Estimated by a model fitted to DFT

According to estimated r2SCAN+rVV10, CsCl-type TmTl(111)/hexagonal Na3Sb(10-10) (remark: this method failed a lab check: work of separation) has a W_sep of 0.99 J/m2.
At the estimated r2SCAN+rVV10 level, bcc W(100)/monoclinic ScNbO4(010) (remark: this method failed a lab check: work of separation) shows a W_sep of 2.3 J/m2.
At the estimated r2SCAN+rVV10 level, hexagonal WC(10-10)/tetragonal Ti2N(210) shows a W_sep of 5.21 J/m2.
At the estimated r2SCAN+rVV10 level, tetragonal Ta2B(001)/L10 NbIr(100) shows a W_sep of 5.78 J/m2.